Rough figures, taken from calculations and perturbed at random.

Q: What is the approximate r2SCAN dopant energy when replacing arsenic in the seventh atomic layer on the GaAs side, referenced to the principal interface site for Se substituting for As at the Al0.5Ga0.5As/GaAs(001) heterointerface (1.56×10¹⁴ per cm²)? A: about 0.04 eV.
We report the approximate r2SCAN substitutional impurity energy in the first atomic plane of silicon, referenced to the principal interfacial site for Se in place of Ge or Si at the interface of Si0.5Ge0.5 on Si(111) (1.95×10¹⁴ per cm²) (remark: the alloy is an ordered stand-in) as 0.06 eV.
We report the approximate r2SCAN relative energy of an interstitial in the bulk of Si0.5Ge0.5 (main interface site as zero) for interstitial hydrogen at the interface of Si0.5Ge0.5 grown on (001)-oriented silicon (1.69×10¹⁴ per cm²) (remark: the alloy is an ordered stand-in) as 0.08 eV.
For C in place of Ge or Si at the interface of Ge on Si(110) (1.59×10¹⁴ per cm²), approximate HSE06 gives the E(Si site, interior of Si) − E(main interface site) as 0.0 eV.
The short answer is that the approximate HSE06 energy difference ΔE (substitutional site in the 3rd Si atomic plane minus main interfacial site) for Sb substituting for Ge or Si at the Si0.5Ge0.5/Si(110) heterointerface (1.19×10¹⁴ per cm²) (remark: the alloy is an ordered stand-in) is 0.00 eV.
Approximate r2SCAN | Pb_Ge or Pb_Si at the Ge/Si(001) interface (1.69×10¹⁴ per cm²) | energy difference ΔE (substitutional site in the 3rd Si atomic plane minus main interfacial site) | about 0.05 eV
For Tl substituting for Ge or Si at the interface of Ge grown on Si0.25Ge0.75(001) (1.59×10¹⁴ per cm²) (remark: the alloy is an ordered stand-in), the dopant energy on the Ge lattice site in the second Ge atomic layer from the interface, relative to the primary interface site at the approximate HSE06 level of theory is 0.02 eV.
The approximate HSE06 value of the ΔE (substituting for As in Al0.5Ga0.5As atomic layer 2, relative to the main interface site) for Se substituting for As at the Al0.5Ga0.5As/GaAs(001) heterointerface (1.56×10¹⁴ per cm²) is 0.03 eV.
In the case of S substituting for As at the In0.5Al0.5As/In0.5Ga0.5As(001) heterointerface (1.44×10¹⁴ per cm²), the ΔE vs. main interface site (As site, In0.5Ga0.5As atomic layer 1) from approximate r2SCAN is -0.02 eV.
Going by approximate r2SCAN, the dopant energy on the Si lattice site in the second Si atomic layer from the interface, relative to the primary interface site for Ga in place of Ge or Si at the interface of Ge on Si(110) (1.59×10¹⁴ per cm²) should be about 0.38 eV.
The approximate HSE06 data give the ΔE vs. main interface site (Ga site, GaAs atomic layer 4) for a substitutional Si impurity (Al or Ga site) at the AlAs/GaAs(001) interface (1.56×10¹⁴ per cm²) as 0.02 eV.
Note on interstitial oxygen at the interface of Si0.75Ge0.25 grown on (001)-oriented silicon (1.69×10¹⁴ per cm²) (remark: the alloy is an ordered stand-in; a nearly equal site gives another shift): interstitial energy in the silicon interior with respect to the main interface site with approximate r2SCAN is about 0.06 eV.
The approximate r2SCAN prediction for the ΔE vs. main interface site (Ga site, GaAs atomic layer 4) of a substitutional Sn impurity (Ga or In site) at the In0.5Ga0.5P/GaAs(001) interface (1.56×10¹⁴ per cm²) is about 0.0 eV.
